Compound, Symmetry, Case, Functional, Remark, Result
Al9 Ca1 Cu1, R3m, -, ML-r2SCAN, -, ρ0λ along the best axis 14.5 ×10⁻¹⁶ Ω m²
Mn2 O9 Sr3 Ti1, C2, -, ML-r²SCAN+U, -, modulus of hydrostatic compression 180 GPa
Br4 Cd1 K2, I4/mmm, 300 K, ML-r2SCAN, -, volumetric heat capacity at constant volume 1.19 MJ/(m³ K)
ordered Sn0.5Si0.5, Cmcm, -, ML-r2SCAN, -, ρ0λ along the best axis 16.2 ×10⁻¹⁶ Ω m²
Li3 S2 Sb1 Se2, Im-3m, -, ML-r²SCAN+rVV10, -, estimated minimum vertical gap between the valence and conduction bands 0.90 eV
YWO4, P21/c, -, ML-r²SCAN shifted to the HSE06 gap, -, Δn (long-wavelength limit) 0.191
LaMoBiO6, Pca21, -, ML-r2SCAN, -, estimated minimum vertical gap between the valence and conduction bands 2.93 eV
Ca1 Ir3 Zn7, R-3c, -, ML-r2SCAN, -, visible transmittance T_vis at a film thickness of 10 nm 32.7 %
Ba2 Eu1 O6 Rh2, I4mm, -, ML-r2SCAN, -, "ħω_p (intraband, unscreened) 1.52 eV"
Bi5 Ni1 Sc6, Cmmm, -, ML-r2SCAN, -, universal elastic anisotropy (AU) 0.97
a-K0.37Sb0.31S0.32, -, -, ML-r²SCAN+rVV10, a learned potential made the glass, average CN 4.8
As6 Hg3 K2 S17 Sn2, P-62c, -, ML-HSE06, -, estimated minimum vertical band gap in the presence of SOC 2.11 eV